Properties predicted by machine learning (not calculations)

(101) monoclinic Ba4Ca2Sb6S10O5 surface (space group P21/c) by ML-DFT (r2SCAN) -> ionization potential 4.8 eV
(10-14) rhombohedral Mg2OS surface (space group R-3m) by ML-DFT (r2SCAN) -> ionization potential 5.1 eV
(3-2-12) ilmenite MnCoO3 surface by ML-r²SCAN+U -> ionization potential 6.0 eV
(001) triclinic Al3B9P2 surface (space group P-1) by ML-r²SCAN+rVV10 -> ionization potential 4.9 eV
(001) orthorhombic Ca2OSe surface (space group Pmmn) by ML-DFT (r2SCAN) -> ionization potential 4.6 eV
Ac3PdO6 (space group P-1), (001) surface by ML-DFT (r2SCAN) -> ionization potential 4.5 eV
(10-14) rhombohedral NaRhS2 surface (space group R-3m) by ML-DFT (r2SCAN) -> ionization potential 4.6 eV
(110) triclinic FeVO4 surface (space group P-1) by ML-r²SCAN+U -> ionization potential 7.5 eV
(211) tetragonal Sr2Y2O5 surface (space group P4/mmm) by ML-DFT (r2SCAN) -> ionization potential 4.2 eV
(001) monoclinic C16H20O surface (space group P21) by ML-r²SCAN+rVV10 -> ionization potential 4.8 eV
(10-10) rhombohedral Ag2CaHf2N4 surface (space group R-3m) by ML-DFT (r2SCAN) -> ionization potential 4.2 eV
(0001) rhombohedral RbInO3 surface (space group R-3) by ML-r²SCAN+rVV10 -> ionization potential 2.8 eV